ML-r2SCANh predicts that monoclinic Rb4BiPI10O30 (C2) has a predicted band gap including spin-orbit coupling of 4.0 eV.